| Formula | Symmetry | Method | Remark | Result |
|---|---|---|---|---|
| YPrO3 | #167 | ML-r2SCAN meta-GGA | - | static relative permittivity 35.1 |
| ScGe contact on H-terminated diamond(110) | - | ML-r2SCAN with HSE06 band edges | this method failed a lab check | Ec − EF at the interface 4.70 eV |
| Sr3ZnCoO6 | P-1 | ML-r2SCAN+U | - | electron effective mass m* 15.8 m_e |
| amorphous Ge0.6Ti0.4O2–4H-SiC interface | - | ML-r2SCAN with hybrid band edges | a learned potential made the glass; this method failed a lab check | conduction-band edge of Ge0.6Ti0.4O2 above that of 4H-SiC 0.43 eV |